Approximate values from a learned model for real and hypothetical materials:

At the ML-HSE06 level, Ce2H2Br3F (space group P3m1) shows a predicted band gap of 3.9 eV.
At the ML-HSE06 level, GeGdSbO6 (space group P312) shows a predicted band gap of 5.3 eV.